At the ML-r²SCAN level, a neutral O vacancy in Na2Si2O5 in Cmme (O-rich) shows a formation energy E_f of 5.7 eV.
At the ML-r2SCAN+rVV10 level, ordered Cs₀.₅K₀.₅MgP in P4mm shows an E_form of -0.8 eV per atom.